The numbers that follow are not calculations or measurements: all are machine-learned estimates of what the specified method would give. Some random noise has been added.

In the ML-DFT (r2SCAN) description of the Ir(111)-on-Na2O(111) interface carrying an amount of H equivalent to 0.11 ML (remark: not checked against measurements), the impurity-modified work of separation is 1.0 J/m2.
Within the ML-r2SCAN+rVV10 approximation, the relaxed work of separation for an interface holding H at a dose of 6.5e14 cm^-2 between CuAu(101) and 4H-type SiC(11-20) (remark: this method failed its lab check) takes the value 1.36 J/m2.
Result for the Sr(111)/Al-terminated Ti2AlC(0001) stack with 6.7 H atoms per square nanometre between the layers (remark: this method has passed no lab check, and failed one on pairs that react), ML-r2SCAN+rVV10 level, relaxed separation work: 1.23 J/m2.
Method: ML-DFT (r2SCAN); property: work of adhesion (energy per area to part the interface into relaxed surfaces, leaving the impurity where the energy is lower); structure: the interface between Al(111) and Ti-terminated TiB2(0001) containing 5.4 atoms/nm² of O (remark: not checked against measurements); value: 2.26 J/m2.
Property: relaxed work of separation (impurity left on the energetically preferred surface); system: the Ag(111)-on-SrO(001) interface carrying O at an areal density of 13.6 nm^-2 (remark: this method failed a lab check: a work of adhesion's change between two substrates); ML-r2SCAN+rVV10 value: 1.3 J/m2.
At the ML-r2SCAN+rVV10 level, the impurity-modified work of separation for an interface holding 9.9 atoms of Zr per square nanometre between Bi(0001) and LaScO3(010) (remark: this method failed a lab check: a work of adhesion's change between two substrates) is about 2.1 J/m2.
Within the ML-r2SCAN+rVV10 approximation, the relaxed interfacial work of separation for an interface holding a sheet density of 4.6e14 Cl atoms per cm² between Ir(111) and Ru-terminated RuSi(111) (remark: this method has passed no lab check, and failed one on pairs that react) takes the value about 0.9 J/m2.
Evaluating the relaxed film-substrate work of separation for the Ag(111)/W2C(101) interface with 3.5e14 atoms/cm² of Ti (remark: this method has passed no lab check, and failed one on pairs that react) with ML-r2SCAN+rVV10 gives 2.63 J/m2.
The ML-r2SCAN+rVV10 functional places the relaxed work of separation for an interface holding 4.7e14 B atoms per square centimetre between Cu(111) and BaO-terminated BaZrO3(001) (remark: this method failed a lab check: a work of adhesion's change between two substrates) at 1.6 J/m2.
System: the TiN(001)-on-baddeleyite-type ZrO2(-111) interface carrying 0.45 ML of Cl (remark: not checked against measurements); functional: ML-DFT (r2SCAN); interfacial work of separation: about 0.1 J/m2.
[ML-r2SCAN+rVV10] The work of separation (relaxed separated slabs minus the joined interface, per unit area, with the impurity on its preferred side) for AlF3(01-12) coated with Ti(0001), with B at 0.85 monolayer coverage at the boundary (remark: this method failed a lab check: a work of adhesion's change between two substrates) is about 0.94 J/m2.
With exchange and correlation described by ML-r2SCAN+rVV10, the relaxed separation work for WSi2(001) covered first with Ti at an areal density of 6.5 nm^-2 and then with Co(0001) (remark: this method has passed no lab check, and failed one on pairs that react) is 3.7 J/m2.
Within ML-DFT (r2SCAN), the relaxed work of adhesion for the La(001)/GaN(11-20) junction incorporating a sheet density of 1.8e14 C atoms per cm² (remark: not checked against measurements) comes to 2.27 J/m2.
With ML-DFT (r2SCAN), the relaxed separation energy per unit area for the Ir(111)-on-polar orthorhombic hafnia-type HfO2(110) interface carrying H at a dose of 2.7e14 cm^-2 (remark: not checked against measurements) is 1.06 J/m2.
The entry for NiAl(110)/HfSi2(101) with 4.0e14 atoms/cm² of P between film and substrate (remark: this method has passed no lab check, and failed one on pairs that react) records the ML-r2SCAN+rVV10 work of separation (relaxed, with the impurity staying on whichever surface gives the lower energy) as 2.30 J/m2.
For ZnO(10-10) coated with Ag(001), with 7.0e14 atoms/cm² of C at the boundary (remark: not checked against measurements), we find the ML-DFT (r2SCAN) relaxed separation work to be 0.0 J/m2.
If ML-r2SCAN+rVV10 is used for the Au(111)-on-VB(101) interface carrying O at a coverage of 2/3 ML (remark: this method has passed no lab check, and failed one on pairs that react), the resulting relaxed work of separation is about 0.28 J/m2.
